| Compound | Symmetry | Case | Method | Remark | Result |
|---|---|---|---|---|---|
| Ba3(PO4)2 | P21/c | (10-1) surface | ML-r2SCAN meta-GGA | - | γ_surf 0.56 J/m^2 |
| amorphous Mo61Nb23Ta16 | - | - | ML-r2SCAN meta-GGA | a learned potential made the glass; the modulus is about 15% above a fully relaxed glass's | Young's modulus 145 GPa |
| C4H10CoKN2O7 | P2/c | at a temperature of 300 K | ML-r2SCAN+U | - | lattice thermal conductivity without isotope scattering 1.03 W/(m·K) |
| SrMg4Al2P2Pt11 | Imm2 | - | ML-r2SCAN meta-GGA | - | elastic shear modulus 60 GPa |
| SrAgOF | P4/nmm | vacant F site | ML-r2SCAN with HSE06 band edges | further charges may be stable | donor level (+1/0) above Ev 1.85 eV |
| bilayer NbF4 | - | - | ML-r2SCAN+rVV10 | this method failed a lab check | work of separation 0.428 J/m^2 |
| Pd3CuAs | P21/m | - | ML-r2SCAN meta-GGA | - | plasma frequency ωp 4.12 eV |
| SrGaI5·7H2O | P-1 | - | ML-r2SCAN+rVV10 | - | hole effective mass 3.6 m_e |
| ordered Ba2.4Sr1.6In2O7 | Pm | - | ML-HSE06 hybrid DFT | - | predicted electronic band gap 2.74 eV |
| KAgBiI5 | P-1 | - | ML-r2SCAN+rVV10 | - | hole effective mass 1.84 m_e |
| Zr5GeSn3 | P63/mcm | (11-22) surface | ML-GGA-PBEsol | - | work function φ 3.98 eV |
| amorphous Si0.74Al0.21La0.05O1.87 | - | - | ML-r2SCAN+rVV10 | a learned potential made the glass | formation energy E_f -3.05 eV per atom |